A fitted model's guesses for materials that may not exist.

ML-r²SCAN+rVV10 predicts that cubic ZnS(110)/trigonal BaZnO2(0001) (remark: this method failed a lab check) has a work of separation of 1.19 J/m².
ML-r²SCAN+rVV10 predicts that rhombohedral Sb2Te2Se(0001)/cubic GaAs(100) (remark: this method failed a lab check) has a work of separation of 0.36 J/m².
ML-r²SCAN+rVV10 gives orthorhombic Al4CO4(110)/cubic InP(110) (remark: this method failed a lab check) a work of separation of 0.77 J/m².
ML-r²SCAN+rVV10 gives hexagonal Pt2Si3(0001)/hexagonal BaAgP(11-20), lattice match 2 (remark: this method failed a lab check) a work of separation of 1.78 J/m².